Estimates for ideal, clean interfaces

hexagonal YSi$_{2}$(11$\bar{2}$0) on a CrB(111) substrate was studied in ML-predicted r2SCAN+rVV10, where its ideal work of separation equals 2.66 J/m².

ZrMo$_{2}$(111) on a rhombohedral InSe(0001) substrate was studied in ML-predicted r2SCAN+rVV10 (remark: this method failed a lab check: work of separation), where its ideal work of separation equals 2.09 J/m².

Within ML-predicted r2SCAN+rVV10, the GaN(11$\bar{2}$0)–Cu(111) interface (remark: this method failed its lab check) is found to have an ideal work of separation of 1.77 J/m².

Within ML-predicted r2SCAN+rVV10, PdGa(100) on a CuPN$_{2}$(110) substrate (remark: this method failed a lab check: work of separation) is found to have an ideal work of separation of 1.65 J/m².